At the ML-r2SCAN with hybrid band edges level, the Si–amorphous AlO1.09N0.27 interface (remark: a learned potential made the glass; this method failed a lab check) shows a conduction band lineup (Al1O1.09N0.27 measured from Si) of 1.29 eV.

According to ML-r2SCAN with hybrid band edges, the GaN–amorphous GexZr1−xO2 (x = 0.6) interface (remark: a learned potential made the glass; this method failed a lab check) has a conduction band lineup (Ge0.6Zr0.4O2 measured from GaN) of 1.49 eV.

According to ML-r2SCAN with hybrid band edges, the 1L WSe2–amorphous TiO1.71N0.19 interface (remark: a learned potential made the glass; this method failed a lab check) has a conduction band lineup (Ti1O1.71N0.19 measured from WSe2) of -0.42 eV.

According to ML-r2SCAN with hybrid band edges, the Ge–amorphous MgxSr1−xO (x = 0.8) interface (remark: a learned potential made the glass; this method failed a lab check) has a conduction band lineup (Mg0.8Sr0.2O1 measured from Ge) of 2.32 eV.

At the ML-r2SCAN with hybrid band edges level, the 4H-SiC–amorphous Ho0.8Zn0.2O1.4 interface (remark: a learned potential made the glass; this method failed a lab check; 4f levels left out) shows a conduction band lineup (Ho0.8Zn0.2O1.4 measured from 4H-SiC) of -0.42 eV.

According to ML-r2SCAN with hybrid band edges, the GaN–amorphous Zr0.6Pr0.4O1.8 interface (remark: a learned potential made the glass; this method failed a lab check; 4f levels left out) has a conduction band lineup (Zr0.6Pr0.4O1.8 measured from GaN) of 1.53 eV.

At the ML-r2SCAN with hybrid band edges level, amorphous Ca2Sc2S5 on monolayer WS2 (remark: a learned potential made the glass; this method failed a lab check) shows a conduction band lineup (Ca2Sc2S5 measured from WS2) of 1.74 eV.

At the ML-r2SCAN with hybrid band edges level, amorphous Ti0.6Be0.4O1.37N0.15 on 4H-SiC (remark: a learned potential made the glass; this method failed a lab check) shows a conduction band lineup (Ti0.6Be0.4O1.37N0.15 measured from 4H-SiC) of -0.45 eV.

At the ML-r2SCAN with hybrid band edges level, the GaP–amorphous TiSiO4 interface (remark: a learned potential made the glass; this method failed a lab check) shows a conduction band lineup (TiSiO4 measured from GaP) of 1.03 eV.

At the ML-r2SCAN with hybrid band edges level, the GaN–amorphous Ge0.6Ba0.4O1.6 interface (remark: a learned potential made the glass; this method failed a lab check) shows a conduction band lineup (Ge0.6Ba0.4O1.6 measured from GaN) of 1.29 eV.

According to ML-r2SCAN with hybrid band edges, the GaN–amorphous InBO3 interface (remark: a learned potential made the glass; this method failed a lab check) has a conduction band lineup (InBO3 measured from GaN) of 0.13 eV.

At the ML-r2SCAN with hybrid band edges level, amorphous ZrO2 on InGaP2 (remark: a learned potential made the glass; this method failed a lab check) shows a conduction band lineup (ZrO2 measured from InGaP2) of 1.41 eV.

According to ML-r2SCAN with hybrid band edges, the SiGe–amorphous Er0.7La0.3O1.5 interface (remark: a learned potential made the glass; this method failed a lab check; 4f levels left out) has a conduction band lineup (Er0.7La0.3O1.5 measured from SiGe) of 2.08 eV.

At the ML-r2SCAN with hybrid band edges level, amorphous Sm1O0.91N0.39 on InGaAs2 (remark: a learned potential made the glass; this method failed a lab check; 4f levels left out) shows a conduction band lineup (Sm1O0.91N0.39 measured from InGaAs2) of 1.71 eV.

According to ML-r2SCAN with hybrid band edges, the GaN–amorphous Mg2Gd2O5 interface (remark: a learned potential made the glass; this method failed a lab check) has a conduction band lineup (Mg2Gd2O5 measured from GaN) of 1.23 eV.

According to ML-r2SCAN with hybrid band edges, the SiGe3–amorphous Hf0.7Al0.3O1.85 interface (remark: a learned potential made the glass; this method failed a lab check) has a conduction band lineup (Hf0.7Al0.3O1.85 measured from SiGe3) of 2.47 eV.